crystal & space group & functional & result \\
\hline
Y$_{7}$V$_{8}$AsO$_{32}$ & I$\bar{4}$ & ML-r2SCAN shifted to the HSE06 gap & birefringence (λ = 589 nm) 0.098 \\
LiCa$_{3}$CoO$_{6}$ & R$\bar{3}$c & ML-r2SCAN shifted to the HSE06 gap & maximum theoretical PV efficiency for a 0.5-micrometer-thick absorber (direct absorption only) 19.3 % \\